Calculated results with some random noise added

{"compound": "HfO2", "space_group": "Pca21", "system": "La migration by the vacancy mechanism, polar orthorhombic, on Hf's site, paired with a vacancy of Hf, charge -5", "method": "approximate r²SCAN", "remark": "The r2SCAN search in 96 sites also met a path whose top is at only about 2.7 eV", "migration barrier (within the (0 1 0) plane) [eV]": 2.84}